## PbAgRhF6 (P1)
ML-DFT (r2SCAN) results
Young's modulus E: 42.1 GPa